Estimated by a model fitted to DFT

| Formula | Method | Remark | Work of separation W_sep [J m⁻²] |
|---|---|---|---|
| β-Co(111)/orthorhombic Ba2In2O5(100) | ML-r²SCAN+rVV10 | this method failed a lab check: work of separation | 2.23 |
| rutile-type RuO2(110)/cubic ScSe(100) | ML-r²SCAN+rVV10 | - | 3.31 |
| orthorhombic Gd3NbO7(100)/hexagonal NaO(10-10) | ML-r²SCAN+rVV10 | - | 1.81 |
| cubic Nb3Ge(110)/hexagonal WN(10-10) | ML-r²SCAN+rVV10 | - | 3.39 |
| β-Ta2N(10-10)/cubic LaZn(110) | ML-r²SCAN+rVV10 | - | 3.1 |
| cubic NiAl(110)/rhombohedral RbTmS2(10-14) | ML-r²SCAN+rVV10 | this method failed a lab check: work of separation | 1 |
| anti-ThCr2Si2-type Gd2BiO2(001)/γ-Ca2GeO4(010) | ML-r²SCAN+rVV10 | this method failed a lab check: work of separation | 1.91 |
| P63/mmc V2AlC(0001) on Im-3m V(100) | ML-r²SCAN+rVV10 | - | 4.59 |